BaCa3Ge4O12 (space group C2); ML-r²SCAN, quasi-harmonic to first order; r2SCAN-calculated average linear thermal expansivity at T = 300 K 10 ×10⁻⁶ K⁻¹
CaZn3S4 (space group P-43m), S on Zn's site; ML-r²SCAN+rVV10 with HSE06 band edges (remark: further charges may be stable); donor level (+/0) above E<sub>v</sub> 0.8 eV
Sr<sub>2</sub>Al<sub>6</sub>O<sub>5</sub>(BO<sub>3</sub>)<sub>4</sub> (space group Cm, No. 8); ML-DFT (r2SCAN); predicted energy band gap 5.2 eV
SrCrB<sub>4</sub>(2-1-12) surface (space group P-31c, No. 163); ML-DFT (r2SCAN); WF 3.1 eV
Cd<sub>2</sub>ZnSe<sub>2</sub>S (space group Imm2, No. 44), aluminum-for-cadmium substitution, at the chemical potential limit most favorable to the defect; ML-r²SCAN+rVV10 with HSE06 band edges (remark: further charges may be stable); defect formation energy at mid-gap -0.4 eV
Gd2GeO5 (space group P21/c); ML-DFT (r2SCAN); average linear thermal expansivity at T = 300 K 7 ×10⁻⁶ K⁻¹
Y<sub>2</sub>LuFe<sub>6</sub>Ge<sub>12</sub> (space group C2/c, No. 15); ML-hybrid DFT (HSE06); formation energy -0.3 eV per atom
ScAlTiO<sub>5</sub> (space group P2<sub>1</sub>/m, No. 11); ML-r²SCAN+U; formation energy -3.5 eV per atom
amorphous In<sub>2</sub>O<sub>3</sub>-ZnO-Ga<sub>2</sub>O<sub>3</sub>-SnO<sub>2</sub> (28.1 mol% ZnO, 7.4 mol% Ga<sub>2</sub>O<sub>3</sub> and 6.6 mol% SnO<sub>2</sub>, balance In<sub>2</sub>O<sub>3</sub>); ML-r²SCAN+rVV10 (remark: a learned potential made the glass); ΔE<sub>form</sub> -1.8 eV per atom
In0.0625Al0.375Ga0.5625Sb/In0.5625Ga0.4375As on GaSb(001); ML-HSE06 + spin-orbit coupling (remark: this method failed a lab check); conduction band step from In<sub>0.0625</sub>Al<sub>0.375</sub>Ga<sub>0.5625</sub>Sb to In<sub>0.5625</sub>Ga<sub>0.4375</sub>As -1.2 eV
Ag host with Y solute at T = 800 K; ML-DFT (r2SCAN); grain boundary segregation free energy -0.4 eV
As<sub>11</sub>O<sub>15</sub>N (space group P1, No. 1), nitrogen antisite on the oxygen site; ML-r²SCAN with HSE06 band edges (remark: further charges may be stable); acceptor level (0/-) above E<sub>v</sub> 1.1 eV